Estimates for ideal, clean interfaces

Calculations on Ta2N (0001) deposited on GeF2 (101) with surrogate r2SCAN+rVV10 (remark: this method failed a lab check: work of separation) yield a work of separation of 2.55 J/m².
Calculations on TiGa3 (112) deposited on NbSb2 (20-1) with surrogate r2SCAN+rVV10 yield a work of separation of 1.69 J/m².
Calculations on C2/m NbSb2(20-1) on P63/mmc V2AlC(0001) with surrogate r2SCAN+rVV10 yield a work of separation of 3.41 J/m².
With surrogate r2SCAN+rVV10, we obtain for RhTe (10-10) deposited on CrSb (10-10) a work of separation of 1.94 J/m².